Surrogate-model predictions

Within surrogate r2SCAN, Ti on interstitial sites carrying total charge +2 in BeO (wurtzite) is found to have a rate-limiting migration barrier of 1.28 eV. Within ML-estimated HSE06, Se on S moving with a neighbouring V_S in the +2 charge state in ZnS [F-43m] (zinc-blende) is found to have a diffusion barrier of 1.83 eV. The Nb_Ga-P_N pair in wurtzite GaN [P63mc] was studied in ML-predicted HSE06, where its binding energy (positive if they attract) (between neutral defects) equals 0.34 eV. Within ML-HSE06, a complex of a gallium atom occupying an oxygen site and germanium replacing a lanthanum atom in rhombohedral LaAlO3 (remark: shallow levels aren't counted) is found to have a position of the 0/-2 level above the VBM of 3.72 eV.